ML estimates for known or invented materials:

[ML-r2SCAN] monoclinic Th3La2Sn4 (space group C2/m): shear modulus = 32.1 GPa